# Learned estimates of DFT results

We ran ML-r2SCAN on (La2O3)0.331(Nb2O5)0.322(TiO2)0.347 glass (remark: a learned potential made the glass) and found that its dielectric constant κ (static) is 23.6.